1. triclinic W2AgInO8 [P1]: ML-HSE06 (remark: without LO-TO splitting) highest zone-center phonon 965 cm-1
2. rhombohedral Sc4Ba3O9 [R3m]: ML-r2SCANh (remark: without LO-TO splitting) highest zone-center phonon 739 cm-1
3. Na2CuIn2 [R-3m]: ML-r2SCAN shear modulus 15 GPa
4. tetragonal MoIr3C4 [I4/mmm], (0 0 1) facet: ML-BEEF-vdW, on RPBE's structures adsorption energy of OH by BEEF-vdW 0.0 eV
5. orthorhombic CeAuTlSe3 [Cmcm]: ML-r2SCAN+rVV10 estimated band gap 0.6 eV
6. MgBa3Se4 [I-42m], Mg and Ba on each other's sites, charge: 0: ML-r2SCAN energy to exchange two nearby atoms 1.4 eV
7. Sb(01-12) contact to monolayer PbI2: ML-r2SCAN+rVV10 unrelaxed work of separation 0.2 J/m²
8. rhombohedral IrTa8 [R-3]: ML-r2SCAN, from the Fermi surface mean plasma frequency 4.9 eV